About these data: all values are estimated by a machine-learned model of the named method and are neither calculated nor measured. Some random noise has been added.

Evaluating the interstitial binding energy (relative to the existing neutral cluster and a distant neutral interstitial, positive if bound) for the Cu_i defect bound to the AsV cluster in silicon with ML-predicted HSE06 gives 3.9 eV.
The ML-predicted HSE06 number for the pairing energy (isolated neutral defects minus neutral pair, positive if bound) of a pair of adjacent defects in silicon comprising the Cr_Si substitutional defect and a substitutional Na atom is about 1.6 eV.
The ML-predicted HSE06 number for the pair stabilization energy (energy saved by combining two neutral defects into a neutral complex) of interstitial Hf taken up by the Si monovacancy in SiGe is about 3.13 eV.
As for a complex of a single Ta atom replacing Ge and an extra Zr atom between lattice sites at nearest-neighbour separation in Ge, the defect-pair binding energy (all species neutral, positive for attraction) with ML-predicted HSE06 comes out at 2.0 eV.
The table lists the ML-predicted HSE06 trapping energy (energy released when the neutral cluster binds one more neutral interstitial) for the Al interstitial attached to the vacancy-dopant cluster SV in silicon as about 5.1 eV.
For the vacancy-dopant cluster Si2SeV in germanium, the cluster binding energy (isolated neutral vacancy and dopants minus the neutral cluster) expected from ML-predicted HSE06 is about 2.7 eV.
We consider As on the Si sublattice directly beside Pd occupying one Si site in SiGe, ordered as zinc blende (the real alloy is random), for which the ML-predicted HSE06 pair binding strength (energy by which the neutral pair lies below its separate neutral constituents) is 1.2 eV.
The ML-predicted HSE06 prediction for the sequential binding energy (energy with which the preformed neutral cluster holds one further neutral interstitial) of the dopant-decorated vacancy SbV in Si (Fd-3m) after capturing the Ti_i defect is 2.06 eV.
The short answer is that the ML-predicted HSE06 pair binding strength (energy by which the neutral pair lies below its separate neutral constituents) for a complex of interstitial Hf and Mg substituting for Si at nearest-neighbour separation in SiGe, ordered as zinc blende (the real alloy is random) is 2.1 eV.
We report the ML-predicted HSE06 pairwise binding energy for interstitial Ta next to substitutional Fe in silicon (remark: all defects neutral) as about 2.7 eV.
